Surrogate-model predictions for real and hypothetical materials.

[ML-r2SCAN+rVV10 with HSE06 band edges] C2/m Gd3BiO3(20-1) on P63/mmc WSe2(0001) (remark: 4f levels left out): valence offset (film less substrate) = 1.4 eV
[ML-r2SCAN+U+rVV10] monoclinic SrMnSi₂O₆ in C2/c: shear modulus = 58 GPa
[ML-RPBE] orthorhombic Ag-Zr compound Ag₁₉Zr₅(113) surface in Pmmm: adsorption energy of OH by RPBE = -1.4 eV
[ML-r2SCAN+rVV10] triclinic Ac₃InGe₄Se₁₆ in P1̄: estimated band gap = 1.2 eV
[ML-DFT (r2SCAN)] cubic Cr in Im3̄m, dilute-limit Ag incorporation: heat of solution from its element = 1.9 eV
[ML-r2SCAN and HSE06] monoclinic KCu₂(SeO₄)₂(OH)₂ in C2/m: static dielectric constant = 7
[ML-r2SCAN with hybrid band edges] Ge₂Y₂O₇ deposited on 4H-SiC (remark: a learned potential made the glass; this method failed a lab check): electron barrier = 0.2 eV
[ML-hybrid DFT (HSE06)] CrSi4As4 in P1: estimated band gap = 0.2 eV
[ML-r2SCAN+rVV10] As in R-3m, dilute In solute: heat of solution from its element = 0.4 eV
[ML-r2SCAN with HSE06 band edges] tetragonal Pb₂HfO₄ (lead hafnium oxide) in I4/mmm, point defect Oᵢ, in the growth that favours it most (remark: further charges may be stable): formation energy with Fermi level in mid gap = 0.8 eV
[ML-DFT (r2SCAN)] tetragonal Ti-Ni-Pd compound TiNiPd₂ in P4/mmm: plasma frequency = 2.5 eV
[ML-r2SCAN+rVV10] two-layer Ca(OLi)₂(Li₂O) (remark: this method failed a lab check): work of separation = 0.39 J/m²
[ML-r2SCAN+rVV10] Ti(101̄0)/monolayer PbI₂ contact: unrelaxed work of separation = 2.6 J/m²
[ML-hybrid DFT (HSE06)] orthorhombic Cs₂Ca₂Pt₂O₇ (cesium calcium platinum oxide) in Cmc2₁: estimated band gap = 2.4 eV
[ML-r2SCAN+rVV10] ZrSiSe/monolayer WS₂ contact: unrelaxed work of separation = 0.3 J/m²
[ML-r2SCAN+rVV10 with HSE06 band edges] Os(0001)/YTaO₄(1̄11) stack: electron barrier = 2.1 eV
[ML-DFT (r2SCAN)] Sb₃Pd in contact with HfSiO₄, with 7 O/nm² at the interface (remark: a learned potential made the glass): unrelaxed work of separation = 1.5 J/m²
[ML-r2SCAN+rVV10] orthorhombic Li-Sr-Al compound LiSrAl₂ in Cmcm: formation energy = -0.2 eV per atom
[ML-DD-RSH-CAM with spin-orbit coupling] monoclinic Mg₁₆Hg₇SnSe₈S₁₆ in Pm: estimated band gap = 1.8 eV
[ML-r2SCAN+rVV10 with HSE06 band edges] R-3m KErTe2(0001) on R-3 BiI3(01-12) (remark: 4f levels left out): valence offset (film less substrate) = 2.4 eV
[ML-HSE06 + SOC] Al0.1875Ga0.8125As0.0625Sb0.9375/AlAs0.5625P0.4375 on GaSb(110) (remark: this method failed a lab check): hole barrier from the first layer into the second = 0.8 eV
[ML-r2SCAN+U] monoclinic Al₂CoSnO₆ (aluminum cobalt tin oxide) in P2₁/c, at 300 K: isotopically pure lattice thermal conductivity = 7 W/(m K)
[ML-r2SCAN+rVV10] monolayer InSe on Sb(0001): unrelaxed work of separation = 0.2 J/m²